Calculated results with some random noise added

{"formula": "monoclinic HfO2", "sg": "P21/c", "case": "nearest-neighbor pair of titanium at a hafnium site and calcium replacing a hafnium atom", "xc": "approximate HSE06", "pair binding energy (Ca_Hf(-2) + Ti_Hf(-1) → Ca_Hf–Ti_Hf(-3)) [eV]": -0.39}
{"formula": "wurtzite GaN", "sg": "P63mc", "case": "Fe on Ga's site next to a vacancy of N", "xc": "approximate HSE06", "location of ε(0/-1) above the valence band edge [eV]": 2.32}
{"formula": "3C-SiC", "case": "nearest-neighbour pair of the H_i defect and an extra H atom between lattice sites", "xc": "approximate HSE06", "energy lowering upon pairing, H_i(-1) + H_i(+1) → H_i–H_i(0) [eV]": 1.26}
{"formula": "HfZrO4", "sg": "Pc", "case": "complex of La on the Zr site and Si at a Hf site, an ordered alloy", "xc": "approximate HSE06", "remark": "the host may rearrange around La_Zr–Si_Hf(+1); the host may rearrange around La_Zr–Si_Hf(+2)", "transition level above valence band (+2/+1) [eV]": 0.47}